Q: What does ML-r2SCAN+rVV10 give for amorphous Hf58B26Ni16 oxide (remark: a learned potential made the glass)?
A: The mass density (ρ) is 7.52 g/cm3.

Q: What does ML-r²SCAN give for monoclinic Mn₁₂Ga₅Mo₈ [C2/m]?
A: The G is 76 GPa.

Q: What does ML-HSE06 give for orthorhombic CaGd₆Tl₂Sn₂S₁₅ [Pbca]?
A: The electronic dielectric constant is 6.51.

Q: What does ML-r²SCAN give for the (011) surface plane of orthorhombic Cu₅Ag₆ [Immm]?
A: The workfunction is 4.29 eV.

Task: estimate the ML-r2SCAN+rVV10 result for the (210) surface of Zr3P [P42/n].
Answer: workfunction 3.57 eV

Task: estimate the ML model of a dielectric-dependent hybrid+SOC result for the NaTa₀.₅Sb₀.₅O₃–AgSbO₃ heterointerface on PbTiO₃(001) (remark: this method failed a lab check).
Answer: conduction-band edge of AgSbO₃ above that of NaTa₀.₅Sb₀.₅O₃ -3.00 eV

Q: What does ML-r²SCAN give for Fe₀.₅₆Si₀.₁₅B₀.₂₉ glass (remark: a learned potential made the glass; the modulus is about 15% above a fully relaxed glass's)?
A: The Young's modulus is 204 GPa.

Task: estimate the ML-HSE06 result for a Cl substitutional on O in monoclinic ScY₃O₆ [C2] (remark: further charges may be stable).
Answer: (+1/0) CTL above the VBM 4.84 eV

Q: What does ML-r²SCAN give for the neutral C vacancy in orthorhombic Y₆C₂PTe₃ [Pnnm] (C-rich limit)?
A: The defect formation enthalpy ΔH_f is 1.62 eV.

Task: estimate the ML-r2SCAN+rVV10 with HSE06 band edges result for Ta(110) on BaO-ended BaTiO3(001) (cubic perovskite structure).
Answer: Schottky barrier Φ_n -0.15 eV

Q: What does ML-r2SCAN+U give for the (110) surface plane of orthorhombic BiFeO₃ (bismuth ferrite) [Pna2₁]?
A: The valence band maximum below the vacuum level is 5.39 eV.

Q: What does ML-r²SCAN give for silicon tantalum aluminum oxynitride glass (Ta/(Si+Ta+Al) = 0.47, Al/(Si+Ta+Al) = 0.06, N/(N+O) = 0.1) (remark: a learned potential made the glass)?
A: The estimated electronic band gap taking tail states into account is 3.11 eV.

Q: What does ML-r²SCAN give for tetragonal Cs₃AmF₈ [I4/mmm]?
A: The effective mass of electrons is 29 m_0.

Q: What does ML-r2SCAN with HSE06 band edges give for a B substitutional on Sr in cubic ordered Ba₀.₂₅Sr₀.₇₅F₂ [Pm-3m] (remark: further charges may be stable)?
A: The (0/-1) CTL above the VBM is 7.34 eV.

Task: estimate the ML-HSE06 result for the Sc vacancy in tetragonal LiMg₆ScO₈ [P4/mmm] (remark: further charges may be stable).
Answer: (0/-1) CTL above the VBM 1.01 eV

Q: What does ML-r²SCAN give for orthorhombic TiInBi [Fddd]?
A: The bare plasma frequency ω_pl is 2.86 eV.